# Surrogate-model predictions for known or invented materials

Within ML-r2SCAN+rVV10, As2S3 in R-3m (T = 300 K) is found to have a cutoff frequency for 90% of the phonon heat transport of 165 1/cm.